Estimated by a model fitted to DFT

Pm-3m ThRh3(110) on Pnma SrRuO3(100) | ML-estimated r²SCAN+rVV10 | work of separation 3.54 J/m²